Rough figures, taken from calculations and perturbed at random

monoclinic HfO2, nearest-neighbor pair of Sn on the Hf site and N at an O site | approximate HSE06 | depth of the +2/+1 level below the CBM: 4.06 eV
tungstenite (WS2) (P63/mmc), empty S lattice site directly beside substitutional N on the S site | approximate HSE06 | charge transition level (+1/0) below the conduction band minimum: 1.14 eV
zinc-blende GaAs (F-43m), complex of one Ga atom in place of a host As atom and Ga on the As sublattice at nearest-neighbour separation | approximate HSE06 | complex binding energy with E_F at mid-gap: 0.55 eV
sinoite (Si2N2O), vacant Si site | approximate HSE06 (remark: v_Si(-3) may not be converged; v_Si(-4) may not be converged; v_Si can rearrange into a lower defect) | ε(-3/-4) − E_V: 4.47 eV
rock-salt MgO, O-site F with an adjacent O vacancy, q = +3 | approximate r2SCAN (remark: The guest and the vacancy have formal charges of one sign, so they may repel, and be kept together only by the definition) | migration energy (in all three dimensions): 1.71 eV
rhombohedral LaAlO3, vacant Al site beside Hf in place of one Al atom | approximate HSE06 (remark: the host may rearrange around Hf_Al–v_Al(+2); the host may rearrange around Hf_Al–v_Al(+1)) | (+2/+1) level measured from the valence band maximum: 0.82 eV
bulk 2H-MoS2, H_i defect adjacent to a vacancy on the S sublattice | approximate HSE06 | complex binding energy for total charge +1: 1.21 eV
bixbyite In2O3 (Ia-3), N_O-F_i complex | approximate HSE06 (remark: N_O–F_i(+3) can rearrange into a lower defect; N_O–F_i(+3) is lower with its parts further apart; N_O–F_i can rearrange into a lower defect; F_i can rearrange into a lower defect) | binding energy (positive if they attract) (N_O(+4) + F_i(-1) → N_O–F_i(+3)): 0.83 eV
β-Ga2O3 (C2/m), vacancy on the O sublattice paired with C substituting for O at nearest-neighbour distance | approximate HSE06 (remark: the host may rearrange around C_O–v_O(+4)) | transition level for +4/+2 relative to the VBM: 1.73 eV
bulk hexagonal BN, B_N-Mg_B pair | approximate HSE06 | transition level for 0/-1 relative to the VBM: 2.73 eV
ZnS (F-43m), mobile interstitial Si with charge 0, zinc-blende | approximate r2SCAN (remark: At the highest saddle the closed shell isn't the lowest electronic state) | rate-limiting migration barrier (in all three dimensions): 0.62 eV
silicon, Sb_Si-C_i complex | approximate HSE06 | neutral-state association energy: 0.75 eV
HfSiO4 (I41/amd), titanium replacing a hafnium atom paired with the oxygen vacancy | approximate HSE06 | binding energy of the +1 complex: 0.88 eV
wurtzite AlN, Zn on the Al site | approximate HSE06 | transition level above valence band (+1/0): 0.18 eV
α-quartz SiO2, S-on-O substitution directly beside a single Sn atom replacing Si | approximate HSE06 (remark: the host may rearrange around S_O–Sn_Si(-1)) | binding energy (positive if they attract) (S_O(0) + Sn_Si(-1) → S_O–Sn_Si(-1)): 1.32 eV
InGaZnO4 (P2/m), Mg atom occupying a Zn site next to a F atom at an interstitial site, an ordered alloy | approximate HSE06 (remark: Mg_Zn–F_i can rearrange into a lower defect; F_i can rearrange into a lower defect) | binding energy (positive if they attract) (Fermi level at the valence band's top): 0.22 eV
ZrSiO4 (I41/amd), Cl migration by the interstitial mechanism, zircon-type, charge +1 | approximate HSE06 | migration enthalpy (along [0 0 1]): 0.91 eV
CuAu-I ordered InGaAs2 (P-4m2), nearest-neighbor pair of a V_Ga vacancy and Te in place of one As atom, an ordered alloy | approximate HSE06 (remark: v_Ga can rearrange into a lower defect) | fixed-charge binding energy for Te_As(+1) + v_Ga(-3) → Te_As–v_Ga(-2): 1.59 eV
wurtzite GaN, B in place of one Ga atom paired with C at a Ga site | approximate HSE06 | binding energy of the pair in charge state +2: 1.01 eV
bulk 2H-WSe2, 1NN complex of the H_i defect with Nb on the W sublattice | approximate HSE06 | binding energy (positive if they attract) (Nb_W(-1) + H_i(+1) → Nb_W–H_i(0)): 0.77 eV
Hf0.5Zr0.5O2 in hafnia's polar orthorhombic form, with Hf and Zr in alternate (001) planes, Al on Hf's site next to La on Zr's site | approximate HSE06 (remark: Al_Hf–La_Zr(0) can rearrange into a lower defect; the host may rearrange around Al_Hf–La_Zr(0); Al_Hf–La_Zr can rearrange into a lower defect) | binding energy (positive if they attract) (Al_Hf(0) + La_Zr(0) → Al_Hf–La_Zr(0)): 1.43 eV
4H-SiC, nearest-neighbour pair of the Cl_C substitutional defect and N on the C sublattice | approximate HSE06 | depth of the +3/+2 level below the CBM: 2.12 eV
germanium, diffusing Sb interstitials in the +1 charge state | approximate r2SCAN | migration energy (in all three dimensions): 0.81 eV
zinc-blende GaP, interstitial Ru, q = 0, unpaired electrons: 2 | approximate HSE06 | hopping barrier for long-range diffusion (in all three dimensions): 0.95 eV
fluorite CaF2, diffusing N interstitials in charge state +1, unpaired electrons: 2 | approximate r2SCAN | activation energy for migration (in all three dimensions): 0.79 eV
tetragonal SrTiO3 (I4/mcm), Na_Sr-Na_Sr pair | approximate HSE06 (remark: sensitive to the host's soft mode; the perfect host can distort, which the reference lacks) | equilibrium binding energy at the conduction band's bottom: -0.34 eV
diamond, nearest-neighbor pair of sulfur substituting for carbon and an As_C substitution | approximate HSE06 (remark: As_C–S_C(+3) may not be converged) | association energy for As_C(+1) + S_C(+2) → As_C–S_C(+3): -3.46 eV
ZrO2 (P21/c), Hf_i with charge +2, monoclinic | approximate r2SCAN | migration energy (along [1 0 0]): 2.27 eV
zinc-blende CdTe, H at an interstitial site next to Cl on the Te sublattice | approximate HSE06 | complex binding energy for total charge +2: -0.19 eV
ZnO (P63mc), interstitial P diffusion, wurtzite, charge +3 | approximate HSE06 (remark: In r2SCAN a form with the displaced host atom further from the guest, or the host further rearranged, lies up to 0.3 eV below the lowest compact form; At the lowest form or the saddle a carrier is only weakly bound, and spreads over much of the supercell) | migration enthalpy (within the (0 0 1) plane): 1.7 eV
beta-Si3N4, substitutional P on the Si site as a nearest neighbour of substitutional C on the N site | approximate HSE06 | charge-conserving binding energy for C_N(+1) + P_Si(+1) → C_N–P_Si(+2): -0.79 eV
GeO2 (P42/mnm), F migration by the interstitial mechanism, rutile, charge +1 | approximate r2SCAN | migration energy (along [1 -1 0]): 1.91 eV